MoZr<sub>4</sub>C<sub>4</sub>(101) in I4/m, tetragonal | ML-r2SCAN | electron work function 2.87 eV
Ag(001)/SrO-terminated SrTiO<sub>3</sub>(001) | ML-r²SCAN+rVV10 (remark: this method failed a lab check) | work of separation W<sub>sep</sub> 0.68 J m-2
TaSeCl<sub>3</sub> in Immm, orthorhombic | ML-r²SCAN+rVV10 | average LTC at 300 K excluding isotope scattering, from r2SCAN Boltzmann transport calculations 2.27 W m-1 K-1
Nb<sub>4</sub>FeO<sub>12</sub> in Fddd, orthorhombic | ML-r2SCAN | m<sub>e</sub>* 2.8 m₀
In<sub>5</sub>Mo<sub>4</sub>Pd in P4/mmm, tetragonal | ML-r2SCAN | bulk modulus B<sub>0</sub> 138 GPa
Ba4Ta25O40 in P2/m, (001) surface | ML-r2SCAN | electron work function 4.28 eV
Zr<sub>5</sub>Ge<sub>3</sub>(10-11) [P6<sub>3</sub>/mcm] on a GaAs(110) [F-43m] substrate | ML-r²SCAN+rVV10 (remark: this method failed a lab check) | work of separation W<sub>sep</sub> 2.22 J m-2
Os(0001) on YAlO3(010) (orthorhombic perovskite structure) | ML-r²SCAN+rVV10 (remark: this method failed a lab check) | work of separation W<sub>sep</sub> 2.11 J m-2
CdInAg2AsS5 in C2/m, In vacancy, in the growth that favours it most | ML-r²SCAN+rVV10 with HSE06 band edges (remark: further charges may be stable) | defect formation energy E^f for a mid-gap Fermi level 1.30 eV
Zr2O(AsO4)2 in Cmce | ML-HSE06 with spin-orbit coupling where it matters, over all directions | m<sub>e</sub>* 1.46 m₀
Ag<sub>2</sub>GeS<sub>3</sub>(100) [Cmc2<sub>1</sub>]/InP(110) [F-43m] heterojunction | ML-r²SCAN+rVV10 with HSE06 band edges | valence band lineup (Ag<sub>2</sub>GeS<sub>3</sub> measured from InP) -0.44 eV
crystalline Ta<sub>3</sub>ZrC<sub>4</sub>/Al<sub>2</sub>O<sub>3</sub> interface, interfacial oxygen 7 nm⁻² | ML-r2SCAN (remark: a learned potential made the glass) | rigid work of separation 1.68 J m-2
amorphous Ge66Al19Sc15 oxynitride with 6% N | ML-r2SCAN (remark: a learned potential made the glass) | per-atom formation energy -2.37 eV atom⁻¹
PtP in Pnma, orthorhombic | ML-PBEsol | predicted band gap 0.00 eV
Na2Co4W4HfO16F6 in P-1 | ML-r²SCANh (remark: without LO-TO splitting) | highest Γ-point phonon frequency 974 cm⁻¹
BaNb<sub>7</sub>O<sub>9</sub>(001) [P4/mmm] on a Rh<sub>2</sub>P(111) [Fm-3m] substrate | ML-r²SCAN+rVV10 (remark: this method failed a lab check) | work of separation W<sub>sep</sub> 1.60 J m-2
RbBiMo2O8 in P-3m1 | an ML model of an optimally tuned hybrid with spin-orbit coupling | predicted band gap 5.48 eV
Sr<sub>2</sub>TeO(20-1) in Pm, monoclinic | ML-r²SCAN+rVV10 | surface energy 0.60 J m-2
ordered Hf<sub>0.75</sub>Zr<sub>0.25</sub>O<sub>2</sub> in P1, triclinic, Nb<sub>Hf</sub> | ML-r²SCAN with HSE06 band edges (remark: further charges may be stable) | (+/0) level relative to the valence band maximum 3.72 eV
Bi<sub>2</sub>Ra<sub>2</sub>O<sub>7</sub> in Imma, orthorhombic, T = 300 K | ML-r2SCAN | lattice thermal conductivity κ<sub>l</sub> in the absence of isotopic disorder 2.18 W m-1 K-1
Gd<sub>3</sub>BiO<sub>3</sub>(100) [C2/m]/Ga<sub>2</sub>Te<sub>5</sub>(101) [I4/m] heterojunction | ML-r²SCAN+rVV10 with HSE06 band edges (remark: 4f levels left out) | valence band lineup (Gd<sub>3</sub>BiO<sub>3</sub> measured from Ga<sub>2</sub>Te<sub>5</sub>) 1.64 eV
amorphous Ti0.8Dy0.2O1.9 on GaP | ML-r²SCAN with hybrid band edges (remark: a learned potential made the glass; this method failed a lab check; 4f levels left out) | conduction-band offset ΔE<sub>c</sub> (Ti<sub>0.8</sub>Dy<sub>0.2</sub>O<sub>1.9</sub> relative to GaP) 0.25 eV
GdScO<sub>3</sub> (gadolinium scandate) in Pnma, orthorhombic, (001) surface, from the bulk band edges | ML-r2SCAN | valence band maximum below the vacuum level 5.95 eV
Cmce BaSiN2(010) on Fm-3m Xe(100), fit 3 | ML-r²SCAN+rVV10 (remark: this method failed a lab check) | work of separation W<sub>sep</sub> 0.15 J m-2